Learned estimates of DFT results for possibly hypothetical materials (not first-principles results):

ML-r2SCAN+D3 gives amorphous gallium-germanium-antimony-tellurium (10 at.% Ga, 4 at.% Ge, 3 at.% Sb and 83 at.% Te) (remark: a learned potential made the glass) a formation energy of 0.00 eV/atom.
ML-r2SCAN gives amorphous Si54Al27Sr19 oxide (remark: a learned potential made the glass) a formation energy of -3.08 eV/atom.
ML-r2SCAN+D3 predicts that amorphous Sb17Al12Se71 (remark: a learned potential made the glass) has a formation energy of -0.26 eV/atom.
ML-r2SCAN predicts that amorphous Sc40Si30La30 oxynitride with 34% N (remark: a learned potential made the glass) has a formation energy of -2.75 eV/atom.
ML-r2SCAN gives amorphous Al58Si26Sc16 oxide (remark: a learned potential made the glass) a formation energy of -3.16 eV/atom.
ML-r2SCAN+D3 gives amorphous Sb10Se81S9 (remark: a learned potential made the glass) a formation energy of 0.05 eV/atom.
ML-r2SCAN predicts that amorphous Al39.5Sr2.5O50.4N7.5 (remark: a learned potential made the glass) has a formation energy of -2.84 eV/atom.
ML-r2SCAN+D3 predicts that amorphous silicon-arsenic-antimony-sulfur (5 at.% Si, 8 at.% As, 12 at.% Sb and 75 at.% S) (remark: a learned potential made the glass) has a formation energy of -0.12 eV/atom.
ML-r2SCAN predicts that amorphous Mg-Hf-Al-Y-O (cation ratio Mg:Hf:Al:Y = 45:29:13:13) (remark: a learned potential made the glass) has a formation energy of -3.11 eV/atom.
ML-r2SCAN+D3 predicts that amorphous germanium-arsenic-tellurium-sulfur (27 at.% Ge, 8 at.% As, 34 at.% Te and 31 at.% S) (remark: a learned potential made the glass) has a formation energy of -0.07 eV/atom.
ML-r2SCAN predicts that amorphous Al-Ga-Ti-O (cation ratio Al:Ga:Ti = 61:30:9) (remark: a learned potential made the glass) has a formation energy of -2.87 eV/atom.
ML-r2SCAN predicts that amorphous La-doped SiO2 (16 cation % La) (remark: a learned potential made the glass) has a formation energy of -3.04 eV/atom.